Surrogate-model predictions

Ti2AlN(0001) covered by Cs(100) | ML-predicted r2SCAN+rVV10 | work per unit area to separate the interface into two free surfaces 0.97 J m⁻²
P63/mmc TiSe(10-10) on P4/mmm CuAu(110) | ML-predicted r2SCAN+rVV10 | work per unit area to separate the interface into two free surfaces 1.4 J m⁻²
Pm-3m Ti3InN(111) on P4/mmm TiAlN2(110) [rock salt (100)] | ML-predicted r2SCAN+rVV10 | work per unit area to separate the interface into two free surfaces 2.48 J m⁻²
TaAs(103) covered by K(100) | ML-predicted r2SCAN+rVV10 | work per unit area to separate the interface into two free surfaces 0.97 J m⁻²
PdCoO2(01-12) covered by Ti8C5(01-15) | ML-predicted r2SCAN+rVV10 | work per unit area to separate the interface into two free surfaces 3.17 J m⁻²
V8N(110) covered by PtSn2(110) | ML-predicted r2SCAN+rVV10 | work per unit area to separate the interface into two free surfaces 3.16 J m⁻²
Al3Sc(111)–NaF(110) interface | ML-predicted r2SCAN+rVV10 (remark: this method failed a lab check: a work of adhesion's change between two substrates) | reversible work per unit area to separate the interface into two free surfaces 0.66 J m⁻²
Nb3Te4(10-10) covered by Ti2AlC(0001) | ML-predicted r2SCAN+rVV10 | work per unit area to separate the interface into two free surfaces 2.43 J m⁻²
MgBr2(0001) covered by YCo5(10-10) | ML-predicted r2SCAN+rVV10 (remark: this method failed a lab check: work of separation) | work per unit area to separate the interface into two free surfaces 0.41 J m⁻²
P63/mmc Hf(10-10) on I4/mmm Sr4P2O(101) | ML-predicted r2SCAN+rVV10 (remark: this method failed a lab check: work of separation) | work per unit area to separate the interface into two free surfaces 1.55 J m⁻²
MgRh2O4(110) covered by Au(110) | ML-predicted r2SCAN+rVV10 (remark: this method failed a lab check: work of separation) | work per unit area to separate the interface into two free surfaces 2.07 J m⁻²
I-4 ZnIn2Se4(100) on Fd-3m ZnCr2O4(100) | ML-predicted r2SCAN+rVV10 | work per unit area to separate the interface into two free surfaces 1.32 J m⁻²
ZnAl2Se4(100) covered by Mg(0001) | ML-predicted r2SCAN+rVV10 (remark: this method failed a lab check: work of separation) | work per unit area to separate the interface into two free surfaces 0.52 J m⁻²
P63/mcm Y5Si3(10-10) on I4/mcm Hf2Ge(101) | ML-predicted r2SCAN+rVV10 | work per unit area to separate the interface into two free surfaces 2.98 J m⁻²
Fm-3m Al(111) on P-4m2 AlInAs2(001) [zincblende (100)] | ML-predicted r2SCAN+rVV10 (remark: this method failed a lab check: work of separation) | work per unit area to separate the interface into two free surfaces 0.94 J m⁻²
NdOCl(001) covered by Pd3Sn(110) | ML-predicted r2SCAN+rVV10 (remark: this method failed a lab check: work of separation) | work per unit area to separate the interface into two free surfaces 0.61 J m⁻²
MgSiAs2(110) covered by YP(100) | ML-predicted r2SCAN+rVV10 (remark: this method failed a lab check: work of separation) | work per unit area to separate the interface into two free surfaces 0.93 J m⁻²
CrBr3(0001) covered by Ta2C(0001) | ML-predicted r2SCAN+rVV10 (remark: this method failed a lab check: work of separation) | work per unit area to separate the interface into two free surfaces 0.76 J m⁻²
Ni3Ge(110) covered by Ti3O(0001) | ML-predicted r2SCAN+rVV10 | work per unit area to separate the interface into two free surfaces 5.5 J m⁻²
Ho(0001) covered by NiSi(111) | ML-predicted r2SCAN+rVV10 | work per unit area to separate the interface into two free surfaces 3.74 J m⁻²
W2C(010) covered by ZrB12(111) | ML-predicted r2SCAN+rVV10 | work per unit area to separate the interface into two free surfaces 5.31 J m⁻²
Al(001)–TiO2-terminated SrTiO3(001) interface | ML-predicted r2SCAN+rVV10 (remark: this method failed a lab check: a work of adhesion's change between two substrates) | reversible work per unit area to separate the interface into two free surfaces 1.19 J m⁻²
Cu2GeTe3(101) covered by PaN(111) | ML-predicted r2SCAN+rVV10 | work per unit area to separate the interface into two free surfaces 2.6 J m⁻²
Pm-3m ZrRu(110) on Fd-3m PrPt2(110) | ML-predicted r2SCAN+rVV10 | work per unit area to separate the interface into two free surfaces 3.58 J m⁻²
GdGaO3(100) covered by LuIr2(110) | ML-predicted r2SCAN+rVV10 (remark: this method failed a lab check: work of separation) | work per unit area to separate the interface into two free surfaces 2.66 J m⁻²
Ag3PS4(100) covered by Na2S(110) | ML-predicted r2SCAN+rVV10 | work per unit area to separate the interface into two free surfaces 0.75 J m⁻²
R-3m Cs2O(0001) on P63mc AlN(0001)A | ML-predicted r2SCAN+rVV10 | work per unit area to separate the interface into two free surfaces 0.64 J m⁻²
Fm-3m LaH2(111) on R-3m Pt3Te4(0001) | ML-predicted r2SCAN+rVV10 | work per unit area to separate the interface into two free surfaces 1.95 J m⁻²
LaRu2(110) covered by Pd7Se2(001) | ML-predicted r2SCAN+rVV10 | work per unit area to separate the interface into two free surfaces 3.37 J m⁻²
F-43m LiZnN(110) on F-43m AlAs(110) | ML-predicted r2SCAN+rVV10 | work per unit area to separate the interface into two free surfaces 1.15 J m⁻²
ZnO(11-20) covered by cubic ZrO2(110) | ML-predicted r2SCAN+rVV10 | work per unit area to separate the interface into two free surfaces 1.62 J m⁻²
PtSi(011) covered by Pt(100) | ML-predicted r2SCAN+rVV10 | work per unit area to separate the interface into two free surfaces 4.1 J m⁻²